# ML estimates (not first-principles results)

Q: What does ML-r2SCAN give for Ti$_{3}$Hf in contact with a-HfO$_{2}$, interfacial oxygen 2 nm⁻² (remark: a learned potential made the glass)?
A: The unrelaxed work of separation is 4.0 J/m².

Q: What does ML-r2SCAN give for crystalline LuNbN$_{2}$ in contact with a-ZrO$_{2}$ (remark: a learned potential made the glass)?
A: The unrelaxed work of separation is 2.6 J/m².

Task: estimate the ML-r2SCAN result for TiHf in contact with a-Al$_{2}$O$_{3}$ (remark: a learned potential made the glass).
Answer: unrelaxed work of separation 4.1 J/m²

Task: estimate the ML-r2SCAN result for Zn3Ni on amorphous Al2O3 with 7 O/nm² between them (remark: a learned potential made the glass).
Answer: unrelaxed work of separation 2.9 J/m²

Q: What does ML-r2SCAN give for Re$_{3}$Nb in contact with a-HfO$_{2}$ (remark: a learned potential made the glass)?
A: The unrelaxed work of separation is 3.0 J/m².

Task: estimate the ML-r2SCAN result for crystalline NbBi in contact with a-ZrO$_{2}$, interfacial oxygen 2 nm⁻² (remark: a learned potential made the glass).
Answer: unrelaxed work of separation 2.1 J/m²

Q: What does ML-r2SCAN give for crystalline V$_{3}$MoC$_{4}$ in contact with a-HfO$_{2}$, interfacial oxygen 2 nm⁻² (remark: a learned potential made the glass)?
A: The unrelaxed work of separation is 2.5 J/m².

Task: estimate the ML-r2SCAN result for Nb3Si on amorphous SiO2 (remark: a learned potential made the glass).
Answer: unrelaxed work of separation 1.4 J/m²

Task: estimate the ML-r2SCAN result for Ta$_{3}$Re in contact with a-SiO$_{2}$ (remark: a learned potential made the glass).
Answer: unrelaxed work of separation 2.5 J/m²

Task: estimate the ML-r2SCAN result for crystalline Zr$_{3}$MoC$_{4}$ in contact with a-HfO$_{2}$ (remark: a learned potential made the glass).
Answer: unrelaxed work of separation 1.8 J/m²

Task: estimate the ML-r2SCAN result for crystalline Ag on amorphous SiO2 (remark: a learned potential made the glass).
Answer: unrelaxed work of separation 0.1 J/m²

Q: What does ML-r2SCAN give for largely disordered PtY on amorphous Al2O3 (remark: a learned potential made the glass)?
A: The unrelaxed work of separation is 3.6 J/m².

Q: What does ML-r2SCAN give for BeNb in contact with a-Al$_{2}$O$_{3}$, interfacial oxygen 2 nm⁻² (remark: a learned potential made the glass)?
A: The unrelaxed work of separation is 2.7 J/m².

Task: estimate the ML-r2SCAN result for Ta$_{3}$Ca in contact with a-HfO$_{2}$ (remark: a learned potential made the glass).
Answer: unrelaxed work of separation 2.7 J/m²

Task: estimate the ML-r2SCAN result for BaOs in contact with a-HfO$_{2}$, interfacial oxygen 4.5 nm⁻² (remark: a learned potential made the glass).
Answer: unrelaxed work of separation 2.4 J/m²

Q: What does ML-r2SCAN give for SbMo in contact with a-ZrO$_{2}$ (remark: a learned potential made the glass)?
A: The unrelaxed work of separation is 0.3 J/m².